CsY3MnSbO10 (Cm) by ML-r²SCAN shifted to the HSE06 gap => Abbe number 17.8
C12H12F5NO4Ti (P-1) by ML-r²SCAN+rVV10 shifted to the HSE06 gap => Abbe number 16.5